These calculated values have been blurred a little, so none is exact

wurtzite GaN (space group P63mc), B on Ga's site next to a vacancy of Ga; approximate HSE06 (remark: B_Ga–v_Ga(+2) can rearrange into a lower defect; the host may rearrange around B_Ga–v_Ga(+2); B_Ga–v_Ga can rearrange into a lower defect); binding energy (positive if they attract) (Fermi level at the valence band's top): 0.89 eV
monoclinic Ga2O3, substitutional Hf on the Ga site next to substitutional Fe on the Ga site; approximate HSE06; binding energy (positive if they attract) (Fe_Ga(-1) + Hf_Ga(+1) → Fe_Ga–Hf_Ga(0)): 0.9 eV
molybdenite (MoS2) (space group P63/mmc), substitutional Se on the S site next to substitutional O on the S site; approximate HSE06; binding energy (positive if they attract) (Fermi level at the conduction band's bottom): 0.05 eV
α-Al2O3 (space group R-3c), Si on Al's site next to Zn on Al's site; approximate HSE06; binding energy (positive if they attract) (Si_Al(+1) + Zn_Al(+1) → Si_Al–Zn_Al(+2)): -0.18 eV
4H-SiC (space group P63mc), C on Si's site next to S on C's site; approximate HSE06 (remark: C_Si–S_C can rearrange into a lower defect); binding energy (positive if they attract) (C_Si(0) + S_C(0) → C_Si–S_C(0)): 2.54 eV
monoclinic ZrO2 (space group P21/c), substitutional Mg on the Zr site next to substitutional Ca on the Zr site; approximate HSE06 (remark: the host may rearrange around Ca_Zr–Mg_Zr(0); the host may rearrange around Ca_Zr(0); the host may rearrange around Mg_Zr(+2)); binding energy (positive if they attract) (Fermi level at the host's own trapped hole's level): 0.27 eV
diamond cubic Si, substitutional Zn next to substitutional Pt; approximate HSE06; binding energy (positive if they attract) (Pt_Si(+1) + Zn_Si(-1) → Pt_Si–Zn_Si(0)): 2.05 eV
HfO2 (space group Pca21), Sc on Hf's site next to Ta on Hf's site; approximate HSE06; binding energy (positive if they attract) (Fermi level at mid-gap): 0.52 eV
low quartz (SiO2), substitutional Hf on the Si site next to substitutional B on the Si site; approximate HSE06 (remark: the host may rearrange around B_Si–Hf_Si(+1)); binding energy (positive if they attract) (B_Si(+1) + Hf_Si(0) → B_Si–Hf_Si(+1)): 0.27 eV
HfZrO4 (space group Pc), substitutional Y on the Zr site next to substitutional N on the O site, ordered mixed crystal; approximate HSE06; binding energy (positive if they attract) (between neutral defects): 1.15 eV